Estimated by a model fitted to DFT

| Crystal | Method | Remark | Ideal work of separation [J/m^2] |
|---|---|---|---|
| P4/mmm TiAl(001) on P63mc CdS(11-20) | estimated r2SCAN+rVV10 | this method failed a lab check: work of separation | 2.71 |
| MgO (100) (Fm-3m) on SnF₃ (100) (Fm-3m) | estimated r2SCAN+rVV10 | - | 0.55 |
| Te₂O₅ (001) (P2₁) on BeS (110) (F-43m) | estimated r2SCAN+rVV10 | - | 1.18 |
| CuTe (001) (Pmmn) on La₂O₂S (01-11) (P-3m1) | estimated r2SCAN+rVV10 | this method failed a lab check: work of separation | 0.36 |
| MoP (10-11) (P-6m2) on ZrSe₃ (001) (P2₁/m) | estimated r2SCAN+rVV10 | this method failed a lab check: work of separation | 1.36 |
| Fm-3m BaO(100) on Cm InGa3N4(010) [wurtzite (11-20)] | estimated r2SCAN+rVV10 | - | 1.7 |
| R-3m B(10-11) on R-3m KErTe2(10-14) | estimated r2SCAN+rVV10 | - | 1.62 |
| YbIn (100) (Pm-3m) on SrSb₂O₆ (10-12) (P-31m) | estimated r2SCAN+rVV10 | this method failed a lab check: work of separation | 2.69 |
| Pbcn MgTe2O5(001) on I-42d CuGaS2(110) | estimated r2SCAN+rVV10 | - | 0.57 |
| Ce(001) on NaTaO3(010) (orthorhombic perovskite structure) | estimated r2SCAN+rVV10 | this method failed a lab check: a work of adhesion's change between two substrates | 1.13 |
| Im-3m W(111) on P4/nmm BiOF(001) | estimated r2SCAN+rVV10 | this method failed a lab check: work of separation | 1.33 |
| P63/mmc Pt2Si3(0001) on R-3m NaErS2(0001) | estimated r2SCAN+rVV10 | this method failed a lab check: work of separation | 0.98 |
| Ta₄N₅ (001) (I4/m) on Na₄OI₂ (001) (I4/mmm) | estimated r2SCAN+rVV10 | this method failed a lab check: work of separation | 0.53 |
| Pnma Sr2Sn(101) on P63mc ZnO(10-10) | estimated r2SCAN+rVV10 | - | 1.92 |
| Cmcm TaB(111) on Pnma YFeO3(001) | estimated r2SCAN+rVV10 | this method failed a lab check: work of separation | 2.92 |
| Fm-3m BaO(100) on R-3m NaTmS2(10-14) | estimated r2SCAN+rVV10 | - | 1.11 |
| Fm-3m AcH2(110) on Im-3m Ta(110) | estimated r2SCAN+rVV10 | - | 1.71 |
| ZrGe₂ (001) (Cmcm) on WB (001) (I4₁/amd) | estimated r2SCAN+rVV10 | - | 2.79 |
| MgBr₂ (0001) (P-3m1) on TlBiTe₂ (0001) (R-3m) | estimated r2SCAN+rVV10 | - | 0.18 |
| Na (110) (Im-3m) on ScS (100) (Fm-3m) | estimated r2SCAN+rVV10 | - | 0.44 |
| MnPt (110) (P4/mmm) on YbIn (100) (Pm-3m) | estimated r2SCAN+rVV10 | - | 2.73 |
| MoS₂ (0001) (P6₃/mmc) on TaON (100) (P2₁/c) | estimated r2SCAN+rVV10 | - | 0.32 |
| ErSb (100) (Fm-3m) on BaZrO₃ (110) (Pm-3m) | estimated r2SCAN+rVV10 | this method failed a lab check: work of separation | 1.12 |
| Fm-3m Cu(100) on Cmcm SrSn(001) | estimated r2SCAN+rVV10 | - | 1.75 |
| I4/mcm Ta2Ni(110) on I-42d MgSiAs2(001) | estimated r2SCAN+rVV10 | this method failed a lab check: work of separation | 3.32 |
| BaMoO₃ (100) (Pm-3m) on TaIr₃ (111) (Pm-3m) | estimated r2SCAN+rVV10 | - | 2.79 |
| HfB₂ (11-20) (P6/mmm) on AlGa₃N₄ (010) (Cm) [wurtzite (11-20)] | estimated r2SCAN+rVV10 | this method failed a lab check: work of separation | 2.79 |
| Fddd TiSi2(001) on Fm-3m YH2(111) | estimated r2SCAN+rVV10 | - | 2.15 |
| P63/mmc Ru2B3(10-12) on P21/c Bi2O3(010) | estimated r2SCAN+rVV10 | this method failed a lab check: work of separation | 1.46 |
| Pd₄Se (100) (P-42₁c) on Pt (111) (Fm-3m) | estimated r2SCAN+rVV10 | - | 3.45 |
| V₃Sb (100) (Pm-3n) on TbN (100) (Fm-3m) | estimated r2SCAN+rVV10 | this method failed a lab check: work of separation | 2.92 |
| TaTe₄ (100) (P4/mcc) on Nb₂Se (001) (C2/m) | estimated r2SCAN+rVV10 | - | 0.66 |